- (130)-oriented monoclinic F12Fe3Mn surface [C2/c], from the bulk band edges: ML-HSE06 ionization potential 10.1 eV
- Fe2CoTe3O12 [P21/c], (10-1) surface, from the bulk band edges: ML-HSE06 ionization potential 7.5 eV
- (02-21)-oriented rhombohedral Be8CuF2FeO8 surface [R-3m], from the bulk band edges: ML-HSE06 ionization potential 4.9 eV
- (001)-oriented monoclinic Ba3HfSe5 surface [C2/c], from the bulk band edges: ML-r2SCAN+rVV10 ionization potential 4.3 eV
- TeSiO4 [Cc], (150) surface, from the bulk band edges: ML-HSE06 ionization potential 8.2 eV
- (102)-oriented tetragonal OSbSmZn surface [P4/nmm], from the bulk band edges: ML-HSE06 (remark: 4f levels left out) ionization potential 3.9 eV
- (010)-oriented monoclinic C16H12O5Zn surface [P2/c], from the bulk band edges: ML-HSE06 ionization potential 6.2 eV
- Ac6IrO12 [R-3], (31-42) surface, from the bulk band edges: ML-HSE06 ionization potential 5.6 eV
- (114)-oriented tetragonal aluminum vanadate surface [I41md], from the bulk band edges: ML-HSE06 ionization potential 8.3 eV
- (100)-oriented tetragonal I4STl6 surface [P4/mnc], from the bulk band edges: ML-HSE06 ionization potential 5.1 eV
- (10-11)-oriented rhombohedral F6PdZn surface [R-3], from the bulk band edges: ML-HSE06 ionization potential 11.2 eV
- (041)-oriented orthorhombic Gd2O5Ti surface [Cmcm], from the bulk band edges: ML-HSE06 ionization potential 6.7 eV
- (001)-oriented tetragonal ordered Mg0.5Zn0.5Te surface [P-4m2], from the bulk band edges: ML-r2SCAN+rVV10 ionization potential 5.7 eV
- Al2Te2S [Imm2], (110) surface, from the bulk band edges: ML-HSE06 ionization potential 6.5 eV
- Ba4AgYSe6 [P3m1], (0001) surface, from the bulk band edges: ML-r2SCAN ionization potential 4.9 eV
- Ba2SrCaO4 [P2/m], (110) surface, from the bulk band edges: ML-r2SCAN ionization potential 3.3 eV
- (01-12)-oriented rhombohedral BF6Fe surface [R-3], from the bulk band edges: ML-HSE06 ionization potential 11.9 eV
- (001)-oriented orthorhombic AuPS surface [Pbca], from the bulk band edges: ML-r2SCAN ionization potential 5.2 eV
- RbSnCl3 [P21/c], (001) surface, from the bulk band edges: ML-HSE06 ionization potential 6.3 eV
- (110)-oriented monoclinic Ni3O8Sr2 surface [C2/m], from the bulk band edges: ML-r2SCAN+U ionization potential 4.7 eV
- SrSn(AsO4)2 [P21/m], (10-1) surface, from the bulk band edges: ML-r2SCAN ionization potential 8.2 eV
- (31-2)-oriented monoclinic Ca2N3V surface [C2/c], from the bulk band edges: ML-r2SCAN ionization potential 3.7 eV
- (310)-oriented orthorhombic Cd2S2SeZn surface [Cmc21], from the bulk band edges: ML-r2SCAN+rVV10 ionization potential 6.2 eV
- (130)-oriented orthorhombic AsBa2BiO6 surface [Cmc21], from the bulk band edges: ML-r2SCAN ionization potential 4.6 eV